A machine-learned model estimated all of the following values to approximate the stated functional; they are not calculations or measurements. Some random noise has been added.

For the N-on-Si substitution as a nearest neighbour of an interstitial Pt atom in SiGe (remark: all defects neutral), ML-predicted HSE06 gives the defect-defect binding energy as about 1.2 eV.
The ML-predicted HSE06 data give the binding energy (cost of moving the two defects far apart, all species neutral) for the 1NN complex of a single Ta atom replacing Ge with the C interstitial in germanium as 3.1 eV.
Turning to S at a site normally held by O directly beside the Sn-on-Ti substitution in rutile TiO2, the ML-predicted HSE06 pairing energy (isolated neutral defects minus neutral pair, positive if bound) amounts to about 0.3 eV.
Modelling substitutional Mg on the Si site at the interface that SiGe(001) forms with ErSi (remark: an idealized interface) with ML-predicted r2SCAN, one finds that the dopant segregation energy is about -1.71 eV.
For substitutional Sn in the interfacial region of PdSn4 (relaxed from COD 1536196)/Si(110) (remark: an idealized interface), ML-predicted r2SCAN gives the segregation energy as about -0.50 eV.
